Compound & Space group & Method & α_direct at λ = 589 nm [per μm] \\
\hline
Gd2Fr2SeS3 & Cm & ML-r2SCAN shifted to the HSE06 gap & 0.0 \\
Rb2PbO3 & P63/mcm & ML-r2SCAN shifted to the HSE06 gap & 0.0 \\
KCaGeCl5 & C2/c & ML-r2SCAN+rVV10 shifted to the HSE06 gap & 0.0 \\
LiInSnTe4 & Pca21 & ML-r2SCAN shifted to the HSE06 gap & 9.8 \\